Estimates for ideal, clean interfaces

Pa-3 SrN2O6(110) on F-43m AlP(110) was studied in estimated r2SCAN+rVV10, where its work of separation (WoS) equals 0.57 J/m2.
the cubic Cu (110)/cubic LaPb$_{3}$ (110) interface was studied in estimated r2SCAN+rVV10, where its work of separation (WoS) equals 2.13 J/m2.
Within estimated r2SCAN+rVV10, the tetragonal Hf$_{2}$Ge (101)/hexagonal SrAs (10-10) interface (remark: this method failed a lab check: work of separation) is found to have a work of separation (WoS) of 1.66 J/m2.
the TiSi$_{2}$ (001) [Cmcm]/orthorhombic VB (111) interface was studied in estimated r2SCAN+rVV10, where its work of separation (WoS) equals 3.63 J/m2.
the orthorhombic YSi (111)/cubic GeTe (100) interface was studied in estimated r2SCAN+rVV10 (remark: this method failed a lab check: work of separation), where its work of separation (WoS) equals 1.37 J/m2.
Within estimated r2SCAN+rVV10, P-3m1 Co2AlSi2(0001) on I4/mcm CsN3(100) (remark: this method failed a lab check: work of separation) is found to have a work of separation (WoS) of 0.51 J/m2.
the trigonal Sc$_{2}$C (0001)/cubic Rb$_{2}$Te (111) interface was studied in estimated r2SCAN+rVV10 (remark: this method failed a lab check: work of separation), where its work of separation (WoS) equals 0.58 J/m2.
C2/m NbTe2(10-1) on Pm-3m TmAu(110) was studied in estimated r2SCAN+rVV10, where its work of separation (WoS) equals 1.38 J/m2.
Within estimated r2SCAN+rVV10, C2/m Sr2Ru3O10(100) on Pm-3m HfIr3(100) is found to have a work of separation (WoS) of 2.93 J/m2.
Within estimated r2SCAN+rVV10, P6/mmm TiB2(10-12) on Pnnm FeAs2(101) (remark: this method failed a lab check: work of separation) is found to have a work of separation (WoS) of 3.1 J/m2.
Within estimated r2SCAN+rVV10, ZnTiO$_{3}$ (10−14) covered by Ag (111) (remark: this method failed a lab check: a work of adhesion's change between two substrates) is found to have an interfacial cleavage energy of 0.79 J/m2.
Within estimated r2SCAN+rVV10, Mo$_{2}$C (110) covered by Al (111) (remark: this method has passed no lab check, and failed one on pairs that react) is found to have an interfacial cleavage energy of 3.78 J/m2.
Within estimated r2SCAN+rVV10, V-terminated SrVO$_{3}$ (001) covered by Ni (111) (remark: this method has passed no lab check, and failed one on pairs that react) is found to have an interfacial cleavage energy of 1.8 J/m2.
the cubic YRh$_{2}$ (100)/cubic NdN (100) interface was studied in estimated r2SCAN+rVV10 (remark: this method failed a lab check: work of separation), where its work of separation (WoS) equals 2.4 J/m2.
the hexagonal TiB$_{2}$ (10-11)/trigonal Nd$_{2}$O$_{3}$ (01-11) interface was studied in estimated r2SCAN+rVV10 (remark: this method failed a lab check: work of separation), where its work of separation (WoS) equals 1.67 J/m2.
the cubic RuAl (110)/orthorhombic BaAg$_{2}$ (121) interface was studied in estimated r2SCAN+rVV10, where its work of separation (WoS) equals 2.04 J/m2.
Within estimated r2SCAN+rVV10, the cubic VIr$_{3}$ (100)/cubic NdPt$_{2}$ (110) interface is found to have a work of separation (WoS) of 4.24 J/m2.
the rhombohedral As (0001)/tetragonal TeO$_{2}$ (110) interface was studied in estimated r2SCAN+rVV10 (remark: this method failed a lab check: work of separation), where its work of separation (WoS) equals 0.26 J/m2.
Within estimated r2SCAN+rVV10, I4/mmm Pt2Si(101) on P63/mmc Nb2AlC(0001) is found to have a work of separation (WoS) of 4.26 J/m2.
Within estimated r2SCAN+rVV10, the monoclinic MoTe$_{2}$ (001)/tetragonal CaGeN$_{2}$ (110) interface (remark: this method failed a lab check: work of separation) is found to have a work of separation (WoS) of 0.42 J/m2.
V-terminated VB$_{2}$ (0001) covered by Fe (110) was studied in estimated r2SCAN+rVV10 (remark: this method has passed no lab check, and failed one on pairs that react), where its interfacial cleavage energy equals 5.61 J/m2.
Within estimated r2SCAN+rVV10, Pbcn V2C(110) on P21/m ZrS3(001) (remark: this method failed a lab check: work of separation) is found to have a work of separation (WoS) of 4.32 J/m2.
Within estimated r2SCAN+rVV10, the tetragonal TaNi$_{2}$ (110)/cubic NbRh$_{3}$ (110) interface is found to have a work of separation (WoS) of 5.02 J/m2.
Within estimated r2SCAN+rVV10, Pnma BaI2(100) on I4/mmm Sr2TiO4(001) is found to have a work of separation (WoS) of 0.27 J/m2.